We study Al<sub>0.01</sub>Ga<sub>0.99</sub>Fe<sub>3</sub>Te<sub>2</sub>, whose ML-estimated thermal conductivity is 26.5 W/(m K).